Surrogate-model predictions

{"compound": "Pd2B(110) deposited on Ti2GaN(0001)", "method": "ML-predicted r²SCAN+rVV10", "interface separation energy [J/m²]": 4.13}
{"compound": "Fm-3m LiI(111) on P-3m1 La2O2S(0001)", "method": "ML-predicted r²SCAN+rVV10", "interface separation energy [J/m²]": 0.87}
{"compound": "Pnma NiSi(001) on Im-3m Li(111)", "method": "ML-predicted r²SCAN+rVV10", "interface separation energy [J/m²]": 2.48}
{"compound": "Fm-3m MgO(100) on Pm-3m K3AuO(100)", "method": "ML-predicted r²SCAN+rVV10", "interface separation energy [J/m²]": 0.29}